Estimates, from a fitted model

Columns: ML-estimated total thermal conductivity [W/(m K)]; ML-estimated linear expansion coefficient [10⁻⁶/K]
Sr3Er4O9 = 2.09 9.2
EuSc5O9 = 5.2 7.7
Rb2Sr3O4 = 1.67 16.5
RhS (rhodium monosulfide) = 15.0 9.6
TaYPd = 15.2 9.6
Pb0.5Sr0.5Se = 1.04 16.4
TlPO2 = 2.07 18.8
HfC8Cl4S2 = 2.48 20.1
CuGeSbSe = 3.81 9.0
Sr3BaCd2As4 = 1.03 14.6
BrF = 1.32 45.7
Ti2CuSiO7 = 2.96 5.2
YPPd = 3.08 12.0
Co8ClO8 = 5.1 13.2
ordered Zn2Sn0.75Ge0.25 = 26.8 18.1
Sc1.1Yb0.9Si2O7 [No. 12] = 5.2 4.1